Calculated results with some random noise added

Within approximate HSE06, the Ba_Hf-C_O pair in monoclinic HfO2 (remark: the host may rearrange around Ba_Hf(0)) is found to have a binding energy (positive if they attract) (between neutral defects) of 4.88 eV.